formula & space group & theory & size of the spin polarisation at Fermi level [%] \\
\hline
In₂SnVSe₆ & P1 & ML-r²SCAN+rVV10 & 20.3 \\
Cu₇La₂ & Cmcm & ML-DFT (r2SCAN) & 2.6 \\
V₄Sn₂CN & P3̄m1 & ML-DFT (r2SCAN) & 0.3 \\
RhNi5P2 & Immm & ML-DFT (r2SCAN) & 3.7 \\
Sr₃Mn₂Ti₂O₁₂ & P1 & ML-DFT (r2SCAN) & 67.9 \\
Y₇Ag₁₆IrO₃₂ & P2 & ML-r²SCAN+U & 36.2 \\
ZrFe₅GeB₄P₂ & I4/mcm & ML-DFT (r2SCAN) & 0.6 \\
Sr3Sc2Fe2Nb2As2P6S & I4/mmm & ML-DFT (r2SCAN) & 0.4 \\
Ir₂Si₃ & Pca2₁ & ML-DFT (r2SCAN) & 6.1 \\
Mn₅Sn & Cmmm & ML-revTPSS & 3.8 \\
Hf₃Mn₄AlH & Pmmm & ML-DFT (PBEsol) & 15.0 \\
Ge3Ru7O & Imm2 & ML-DFT (r2SCAN) & 1.5 \\